All values below are estimates from a machine-learned model of what the named method would give, not calculations or measurements. Some random noise has been added.

Going by estimated HSE06, the binding energy (positive if they attract) (between neutral defects) for an interstitial Hf atom neighboring a substitutional Cu atom in Si-I should be about 2.30 eV.
[estimated r²SCAN] The dopant segregation energy (positive if the dopant prefers the semiconductor interior to every interface site) for a single manganese interstitial at the plane of contact between ZrNi₂Ga (relaxed from COD 1522464) and Ge(110) (remark: an idealized interface) is -2.9 eV.
Within the estimated r²SCAN approximation, the work of separation (relaxed, with the impurity staying on whichever surface gives the lower energy) for TiN(001) on La-terminated La₂SiO₅(010) with 12.9 atoms of carbon per square nanometre trapped beneath the film (remark: not checked against measurements) takes the value about 0.0 J m-2.
Note on V(110) in contact with Ti₅Si₃(101̄0) across an interface containing oxygen impurities at 1.2e15 cm⁻² (remark: not checked against measurements): relaxed work of separation (impurity left on the energetically preferred surface) with estimated r²SCAN is about 2.0 J m-2.
The binding energy of the added interstitial for interstitial silver added to a single Ga2V defect in diamond-cubic germanium (remark: all defects neutral), according to estimated HSE06, is 3.2 eV.
If you need the binding energy (positive if bound) for neutral pair from neutral constituents for Nbᵢ-Ptᵢ in gallium nitride, estimated HSE06 gives 2.49 eV.
The relaxed work of separation (impurity left on the energetically preferred surface) obtained with estimated r2SCAN+rVV10 for Al(001) on corundum-structured Al₂O₃(0001) with sulfur at 8.2 atoms per nm² trapped beneath the film (remark: this method failed a lab check: a work of adhesion's change between two substrates) is about 1.1 J m-2.
The estimated HSE06 data give the complex binding energy (isolated defects minus complex) for neutral pair from neutral constituents for a Cd_Al-Zn_Al pair in 2H-aluminum nitride as 1.3 eV.
With estimated HSE06, the binding energy of the complex for neutral defects (positive if bound) for a pair made of Ni at the Si position and Zn at the Si position in 4H-carborundum (P6$_{3}$mc) is 0.8 eV.
In estimated r²SCAN, the interfacial work of separation (both surfaces relaxed, impurity retained by the one that binds it more strongly) associated with Sb(0001) on TaN-terminated ε-TaN-structured TaN(112̄1) with a sheet density of 5.7e14 fluorine atoms per cm² between them (remark: not checked against measurements) is 0.13 J m-2.
